Values estimated by a neural network for materials that may not exist:

We ran ML-r2SCAN on tetragonal Cu4SnBi (space group P4mm, tetragonal) and found that its lateral contraction ratio ν is 0.35. We ran ML-r2SCAN+rVV10 on monoclinic Ba6Sb2AsN (space group P2_1/c, monoclinic) and found that its lateral contraction ratio ν is 0.31. We ran ML-r2SCAN on cubic HfSi12N2O5 (space group Pm-3m, cubic) and found that its lateral contraction ratio ν is 0.26. We ran ML-r2SCAN on orthorhombic GaSnSbS4 (space group Imma, orthorhombic) and found that its lateral contraction ratio ν is 0.34. We ran ML-r2SCAN on trigonal Tl3NaSc2O8 (space group P-3m1, trigonal) and found that its lateral contraction ratio ν is 0.37. When monoclinic Cu4PtO5 (space group C2/m, monoclinic) is calculated with ML-r2SCAN, the lateral contraction ratio ν is 0.40. We ran ML-r2SCAN on orthorhombic LaCaMgAl (space group Amm2, orthorhombic) and found that its lateral contraction ratio ν is 0.24. We ran ML-r2SCAN on tetragonal YGa4Ag5 (space group P4/mmm, tetragonal) and found that its lateral contraction ratio ν is 0.39. We ran ML-r2SCAN on cubic FePdIrGe (space group F-43m, cubic) and found that its lateral contraction ratio ν is 0.43. We ran ML-r2SCAN on rhombohedral La8P3NSe4 (space group R-3m, rhombohedral) and found that its lateral contraction ratio ν is 0.26. We ran ML-r2SCAN+rVV10 on rhombohedral ScGe4Se8 (space group R-3m, rhombohedral) and found that its lateral contraction ratio ν is 0.25. When orthorhombic Sr2VN3 (space group Cmc2_1, orthorhombic) is calculated with ML-r2SCAN, the lateral contraction ratio ν is 0.32. We ran ML-r2SCAN on tetragonal YMo2Co2 (space group I4/mmm, tetragonal) and found that its lateral contraction ratio ν is 0.34. When hexagonal Nb6CoAs2 (space group P-62m, hexagonal) is calculated with ML-r2SCAN, the lateral contraction ratio ν is 0.32. We ran ML-r2SCAN on tetragonal TiGa2Ge (space group I4/mmm, tetragonal) and found that its lateral contraction ratio ν is 0.26. We ran ML-r2SCAN on Mg3Cu2Sr (space group P4/mmm) and found that its lateral contraction ratio ν is 0.29. When tetragonal BaRhCoGe2 (space group I-4m2, tetragonal) is calculated with ML-r2SCAN, the lateral contraction ratio ν is 0.24. When orthorhombic Ca2PZn (space group Amm2, orthorhombic) is calculated with ML-r2SCAN, the lateral contraction ratio ν is 0.21. When CaCr(BiO4)2 (space group C2/m) is calculated with ML-r2SCAN+U, the lateral contraction ratio ν is 0.29. When tetragonal Cu4Au4Ge (space group I4/mmm, tetragonal) is calculated with ML-r2SCAN, the lateral contraction ratio ν is 0.43. We ran ML-r2SCAN on orthorhombic ScCu2Au8 (space group Immm, orthorhombic) and found that its lateral contraction ratio ν is 0.40. When Pt4GaGe3 (space group R3) is calculated with ML-r2SCAN, the lateral contraction ratio ν is 0.38. When Ba(OH)Cl (space group Pnma) is calculated with ML-r2SCAN, the lateral contraction ratio ν is 0.31. When TaNbTiMo (space group F-43m) is calculated with ML-r2SCAN, the lateral contraction ratio ν is 0.38. When triclinic Mg6Co3RhO12 (space group P-1, triclinic) is calculated with ML-r2SCAN+U, the lateral contraction ratio ν is 0.26. When orthorhombic ordered Ba1.5Ca1.5GeS4 (space group Pmm2, orthorhombic) is calculated with ML-r2SCAN+rVV10, the lateral contraction ratio ν is 0.26. When Ti24O47(O2) (space group Amm2) is calculated with ML-r2SCAN, the lateral contraction ratio ν is 0.34. We ran ML-r2SCAN+rVV10 on monoclinic CeNBr (space group P2_1/c, monoclinic) and found that its lateral contraction ratio ν is 0.28. We ran ML-r2SCAN+rVV10 on monoclinic C7H5S2Cl (space group P2_1, monoclinic) and found that its lateral contraction ratio ν is 0.31. When orthorhombic ZnV2O4 (space group C222, orthorhombic) is calculated with ML-r2SCAN+U, the lateral contraction ratio ν is 0.33. When monoclinic VNiPd5PtRh2 (space group Cm, monoclinic) is calculated with ML-r2SCAN, the lateral contraction ratio ν is 0.33. When hexagonal CaCu2Sn (space group P6_3/mmc, hexagonal) is calculated with ML-r2SCAN, the lateral contraction ratio ν is 0.26.